Surrogate-model predictions for possibly hypothetical materials (not calculations):

Sc2TeO6 (scandium tellurate) in P42/mnm, no. 136
functional: ML-HSE06
high-frequency relative permittivity: 3.88

TiTePo2O8 in Ibca, no. 73
functional: ML-HSE06, on the structure from r²SCAN+rVV10
HSE06 electronic dielectric constant: 6.01